Surrogate-model predictions for real and hypothetical materials (not first-principles results):

| formula | space group | case | theory | remark | result |
|---|---|---|---|---|---|
| amorphous Ga41Se17Si29Te13 | - | - | ML-r²SCAN+rVV10 | a learned potential made the glass | volumetric mass density 4.56 g/cm3 |
| Sr2Hg2V3O10 (strontium mercury vanadium oxide) | #139 | - | ML-r²SCAN+rVV10 | - | estimated energy gap 0.00 eV |
| SnMg2O4 (tin magnesium oxide) | #74 | neutral O vacancy (V_O), oxygen chemical potential at its upper limit | ML-r²SCAN+U | - | energy of formation 5.03 eV |
| single-layer MoTe2 contacted by Cu3Au(111) | - | - | ML-r²SCAN+rVV10 with HSE06 band edges | this method failed a lab check | n-type Schottky barrier height 0.54 eV |
| BaSnxTi1−xO3 (x = 0.25)/CaHfO3 interface, (001) orientation, at the in-plane lattice constant of SrHfO3 | - | - | an ML model of a dielectric-dependent hybrid + SOC | this method failed a lab check | band offset CBM(CaHfO3) − CBM(BaSn0.25Ti0.75O3) 2.73 eV |
| TiSe(10-10) on AlN(11-20), coincidence cell 2 | - | - | ML-r²SCAN+rVV10 | this method failed a lab check | work of separation W_sep 0.78 J/m^2 |
| MgGa2GeO6 | #74 | - | ML-r²SCAN | - | effective mass of a hole (m*h) 2.68 m_0 |
| H in Au at 600 K | - | - | ML-r²SCAN | - | ΔG_seg (bulk → GB) -0.13 eV |